# Values estimated by a neural network for known or invented materials (not first-principles results)

Within ML-HSE06, the (112) surface of Mg14Se8O7 (space group Pmm2) (from the bulk band edges) is found to have an E_vac − E_VBM of 5.33 eV.